# Surrogate-model predictions for known or invented materials

We ran ML-r2SCAN meta-GGA on hexagonal aluminum hydroxide in P6₃/m, no. 176 and found that its electron band mass is 0.5 m₀.